Predictions of a model fitted to DFT for materials that may not exist:

At the ML-r2SCAN level, a neutral N vacancy in Zr3AgN [Pnma] (N-rich) shows a formation energy of 4.78 eV.

At the ML-r²SCAN+rVV10 level, Mo and Pd on each other's sites in PdMo2Te4 [Fd-3m] (charge: 0) shows an energy to exchange two nearby atoms of 1.72 eV.

At the ML-r²SCAN+rVV10 with HSE06 band edges level, a film of Y(0001) on In2O3(01−12) (corundum structure) shows an electron barrier of -0.63 eV.

At the ML-RPBE level, the (100) surface of TaPSiO7 [P213] shows an adsorption energy of H by RPBE of -0.53 eV.

At the ML-RPBE level, the (010) surface of Zn15PtO16 [Cm] shows an adsorption energy of Cl by RPBE of -0.28 eV.

According to ML-r2SCAN, Al4SnTe7 [Pc] (remark: without LO-TO splitting) has a highest zone-center phonon of 362 cm-1.

At the ML-r2SCAN level, Ni and Si on each other's sites in Hf2NiSi [P21/m] (charge: 0) shows an energy to exchange two nearby atoms of 1.17 eV.

At the ML-r2SCAN level, Be2BN2Br [R-3m] shows a static dielectric constant of 5.96.